Machine-learning estimates, not calculations

cubic HoTl(110) with a tetragonal Ta3B2(100) overlayer by ML-estimated r2SCAN+rVV10 => work of separation 3.11 J/m^2
TiSi2(111) (Fddd) with a CsCl-type TbZn(110) overlayer by ML-estimated r2SCAN+rVV10 => work of separation 2.45 J/m^2
tetragonal InGaAs2(100) [zincblende (110)] with a cubic YSe(100) overlayer by ML-estimated r2SCAN+rVV10 (remark: this method failed a lab check: work of separation) => work of separation 1.12 J/m^2
monoclinic BiSe2(10-1) with a fcc Rh(111) overlayer by ML-estimated r2SCAN+rVV10 (remark: this method failed a lab check: work of separation) => work of separation 2.46 J/m^2
P-3m1 CaCd2P2(10-11) on Pmn21 Cu2MgSiSe4(010) by ML-estimated r2SCAN+rVV10 => work of separation 0.49 J/m^2
R-3m KSmS2(10-14) on P4mm PbTiO3(210) by ML-estimated r2SCAN+rVV10 => work of separation 1.28 J/m^2
In(101)/YB-terminated aluminium diboride-structured YB2(11−21) by ML-estimated r2SCAN+rVV10 (remark: this method has passed no lab check, and failed one on pairs that react) => work of separation 1.55 J/m^2
Fm-3m NdSe(100) on P21/c Ba2Bi2O5(011) by ML-estimated r2SCAN+rVV10 (remark: this method failed a lab check: work of separation) => work of separation 1.12 J/m^2
tetragonal TiAl(101) with a hexagonal Pd2Si(11-21) overlayer by ML-estimated r2SCAN+rVV10 => work of separation 3.56 J/m^2
hexagonal Hf(10-10) with a rock-salt ThP(100) overlayer by ML-estimated r2SCAN+rVV10 => work of separation 2.48 J/m^2
α-Cr2O3(10-11) with an orthorhombic MoP2(010) overlayer by ML-estimated r2SCAN+rVV10 (remark: this method failed a lab check: work of separation) => work of separation 1.46 J/m^2
I4/mmm In(110) on Pm-3m TmTl(100) by ML-estimated r2SCAN+rVV10 => work of separation 2.12 J/m^2